Crystal  Space group  Method  Mean imaginary dielectric constant ε₂ due to interband transitions at wavelengths of 800 to 2500 nm
HoHfScAlGaIr2  P-1, no. 2  ML-DFT-r2SCAN  32
Ba3Mg4Zn4Sn2W  C2, no. 5  ML-DFT-r2SCAN  27
Ba2Cu4As3P  P-4m2  ML-DFT-r2SCAN  18
LaAu3Zn8  P3m1, no. 156  ML-DFT-r2SCAN  61
CaIr2Si2  Fddd, no. 70  ML-DFT-r2SCAN  24
HgGe2Bi2  I4/mmm, no. 139  ML-r2SCAN+rVV10  46
Hf4CNS2  P-3m1, no. 164  ML-DFT-r2SCAN  27
Y5Au4GaAl15  I4mm, no. 107  ML-DFT-r2SCAN  41
Ca4IrGa3  Pmm2, no. 25  ML-DFT-r2SCAN  26
CrRh5Ir2  I4/mmm, no. 139  ML-DFT-r2SCAN  76
HoTi2Al3Sn3  Pn-3  ML-DFT-r2SCAN  37
YRhIn5  P4/mmm, no. 123  ML-DFT-r2SCAN  28
Co24Cu2Pt4W  Aea2, no. 41  ML-DFT-r2SCAN  57
VAl2  P-62m, no. 189  ML-DFT-r2SCAN  34
Mo2Au3Ga6  P-62m, no. 189  ML-DFT-r2SCAN  31
Li2Ni2Si  R-3m, no. 166  ML-DFT-r2SCAN  14